formula & space group & system & theory & result \\
\hline
CuGaOS & Cc & - & ML-r2SCAN & vibrational free energy at 200 K 31.0 meV per atom \\
B$_4$C (010)/PdSe$_2$ (001) & - & - & ML-r²SCAN+rVV10 & minimum atom–atom distance between film and substrate 1.94 angstrom \\
Ba$_2$F$_6$OZr & Cc & - & ML-r2SCAN & effective electron mass in the c direction 4.2 m0 \\
Ti3P4PbO18 & C2/m & - & ML-r2SCAN & vibrational free energy at 100 K 88.2 meV per atom \\
CoMnY$_2$Zn & Cmmm & - & ML-r2SCAN & interconnect figure of merit ρλ 22.2 ×10⁻¹⁶ Ω m² \\
MoPtTe$_4$ & P2$_1$/m & - & ML-r²SCAN+rVV10 & absorption cross section per unit volume of a small sphere in water from 400 to 700 nm 10.5 μm²/μm³ \\
As$_4$GeTe$_7$ & P$\bar{3}$m1 & $\mathrm{Sb_{Te}}$ defect & ML-r²SCAN+rVV10, against HSE06's band edges & depth of the deepest CTL from the closest band edge 0.092 eV \\
F$_6$Fr$_2$K$_3$Rb & C2/m & - & ML-r²SCAN with spin–orbit coupling & magnitude of the valence-band spin splitting 0.00 meV \\